Properties predicted by machine learning for possibly hypothetical materials.

ML-r2SCAN predicts that VZn3 in P4/mmm has an ε″ (interband, 3 eV) of 17.4.
ML-r²SCAN+rVV10 gives MgBe₃Te₄ in P6₃mc, #186 a B of 53 GPa.